Estimated by a model fitted to DFT

With surrogate r2SCAN+rVV10, we obtain for a TmIn3(100) [Pm-3m]/RuSi(100) [P213] stack (remark: this method failed a lab check: work of separation) a work of separation of 3.07 J/m².
With surrogate r2SCAN+rVV10, we obtain for a V5Si3(110) [I4/mcm]/Li(111) [Im-3m] stack a work of separation of 2.41 J/m².